Estimates for ideal, clean interfaces

Task: estimate the surrogate r²SCAN+rVV10 result for I4/mmm TiGa3(001) on Pm-3m HoHg(110).
Answer: work of separation per unit area 2.4 J/m^2

Task: estimate the surrogate r²SCAN+rVV10 result for YB-terminated YB2(11−21) with a CuPd(110) overlayer (remark: this method has passed no lab check, and failed one on pairs that react).
Answer: interface separation energy 3.57 J/m^2

Task: estimate the surrogate r²SCAN+rVV10 result for hexagonal Mg(10-11) on cubic MgAl2O4(100) (remark: this method failed a lab check: work of separation).
Answer: work of separation per unit area 1.87 J/m^2

Task: estimate the surrogate r²SCAN+rVV10 result for zinc-blende ZnTe(111)B on cubic SrCl2(111).
Answer: work of separation per unit area 0.2 J/m^2

Task: estimate the surrogate r²SCAN+rVV10 result for fcc Ag(100) on perovskite Ti3AlC(110).
Answer: work of separation per unit area 3.16 J/m^2

Q: What does surrogate r²SCAN+rVV10 give for P6/mmm YbSi2(10-11) on P6/mmm MgB2(10-11)?
A: The work of separation per unit area is 1.82 J/m^2.

Task: estimate the surrogate r²SCAN+rVV10 result for trigonal Ni2In3(0001) on cubic ZrB12(111).
Answer: work of separation per unit area 2.39 J/m^2

Q: What does surrogate r²SCAN+rVV10 give for half-Heusler LiAlSi(100) on cubic GaAs(100)?
A: The work of separation per unit area is 3.38 J/m^2.

Q: What does surrogate r²SCAN+rVV10 give for tetragonal Cu2HgGeS4(110) on cubic Rb2S(110)?
A: The work of separation per unit area is 0.81 J/m^2.

Q: What does surrogate r²SCAN+rVV10 give for B2 YAg(100) on orthorhombic SrRuO3(010)?
A: The work of separation per unit area is 5.37 J/m^2.

Q: What does surrogate r²SCAN+rVV10 give for I-4 Cu2ZnSnS4(001) on Pnma CaTiO3(010)?
A: The work of separation per unit area is 1.19 J/m^2.

Q: What does surrogate r²SCAN+rVV10 give for R-3m Pt2Te3(0001) on Cmcm YGe3(010)?
A: The work of separation per unit area is 1.49 J/m^2.

Task: estimate the surrogate r²SCAN+rVV10 result for Ti-terminated Ti5Si3(10−11) with an Au(001) overlayer (remark: this method has passed no lab check, and failed one on pairs that react).
Answer: interface separation energy 3.66 J/m^2

Q: What does surrogate r²SCAN+rVV10 give for tetragonal Cu2S(101) on rhombohedral Ba3Nb2O8(01-12)?
A: The work of separation per unit area is 0.52 J/m^2.

Task: estimate the surrogate r²SCAN+rVV10 result for zinc-blende AlSb(100) on cubic ZnSe2(100).
Answer: work of separation per unit area 1.48 J/m^2

Q: What does surrogate r²SCAN+rVV10 give for tetragonal Hf5Te4(110) on tetragonal TiSb2(110)?
A: The work of separation per unit area is 1.15 J/m^2.

Task: estimate the surrogate r²SCAN+rVV10 result for tetragonal ZrO2(001) on tetragonal HgI2(001).
Answer: work of separation per unit area 0.23 J/m^2

Q: What does surrogate r²SCAN+rVV10 give for P42/mnm MnF2(100) on F-43m ErAuSn(110)?
A: The work of separation per unit area is 1.63 J/m^2.

Task: estimate the surrogate r²SCAN+rVV10 result for NbB(010) with a Sr(111) overlayer (remark: this method has passed no lab check, and failed one on pairs that react).
Answer: interface separation energy 1.66 J/m^2

Task: estimate the surrogate r²SCAN+rVV10 result for fcc Cu(111) on chalcopyrite MgGeP2(110) (remark: this method failed a lab check: work of separation).
Answer: work of separation per unit area 1.9 J/m^2

Task: estimate the surrogate r²SCAN+rVV10 result for Fm-3m Co2FeGa(100) on Fm-3m TbN(100) (remark: this method failed a lab check: work of separation).
Answer: work of separation per unit area 2.74 J/m^2

Q: What does surrogate r²SCAN+rVV10 give for orthorhombic Cu3Sn(100) on rhombohedral InBO3(10-11) (remark: this method failed a lab check: work of separation)?
A: The work of separation per unit area is 0.97 J/m^2.

Q: What does surrogate r²SCAN+rVV10 give for cubic Ta3Al2C(110) on cubic SrTl(110)?
A: The work of separation per unit area is 2.23 J/m^2.

Q: What does surrogate r²SCAN+rVV10 give for hexagonal LaCu2(0001) on trigonal La2O3(01-11) (remark: this method failed a lab check: work of separation)?
A: The work of separation per unit area is 0.98 J/m^2.

Q: What does surrogate r²SCAN+rVV10 give for cubic TiN(100) on tetragonal Hf2Ge(211)?
A: The work of separation per unit area is 2.25 J/m^2.

Q: What does surrogate r²SCAN+rVV10 give for cubic DyH2(111) on orthorhombic SrH2(001) (remark: this method failed a lab check: work of separation)?
A: The work of separation per unit area is 1.08 J/m^2.

Q: What does surrogate r²SCAN+rVV10 give for R3m BaTiO3(11-20) on P63mc InN(11-20)?
A: The work of separation per unit area is 0.91 J/m^2.

Q: What does surrogate r²SCAN+rVV10 give for α-Pt2Si(101) on monoclinic LaNbO4(110) (remark: this method failed a lab check: work of separation)?
A: The work of separation per unit area is 0.93 J/m^2.

Q: What does surrogate r²SCAN+rVV10 give for tetragonal TiAl(001) on cubic LiBr(100) (remark: this method failed a lab check: work of separation)?
A: The work of separation per unit area is 0.65 J/m^2.

Task: estimate the surrogate r²SCAN+rVV10 result for L12 VIr3(100) on CsCl-type SmRh(110).
Answer: work of separation per unit area 4.22 J/m^2

Task: estimate the surrogate r²SCAN+rVV10 result for Fm-3m HoTe(100) on Pbcn V2C(110).
Answer: work of separation per unit area 2.51 J/m^2

Task: estimate the surrogate r²SCAN+rVV10 result for tetragonal Mn2Au(001) on trigonal MgBr2(0001) (remark: this method failed a lab check: work of separation).
Answer: work of separation per unit area 0.3 J/m^2